# Machine-learning estimates for materials that may not exist (not simulated directly)

Calculations on Zr3Si2 on an AlN(000-1) substrate with ML-r2SCAN with HSE06 band edges (remark: this method failed a lab check) yield an electron barrier of 2.37 eV. Calculations on the monoclinic Sr6Y2UGe2P10(100) surface in C2/m, no. 12 (from the bulk band edges) with ML-r2SCAN+rVV10 yield an ionization energy of 3.91 eV. With ML-r2SCAN+rVV10, we obtain for tetragonal AcSBr in P42mc, no. 105 a predicted band gap of 3.21 eV. Calculations on HfGe on an InAlP2(001) substrate with ML-r2SCAN with HSE06 band edges (remark: this method failed a lab check) yield an electron barrier of 1.04 eV. With ML-r2SCAN+rVV10, we obtain for orthorhombic MoSe4 in Cccm, no. 66 a formation energy of -0.31 eV per atom. With ML-r2SCAN+U and HSE06, we obtain for tetragonal CuMg31O32 in P4/mmm, no. 123 a static dielectric constant of 9.6. Calculations on a NaCl(100)/AgGaSe2(101) stack with ML-r2SCAN+rVV10 (remark: this method failed a lab check) yield a work of separation of 0.19 J/m². Calculations on NaLuSi2O6 in C2/c with ML-r2SCAN yield a predicted band gap of 5.53 eV.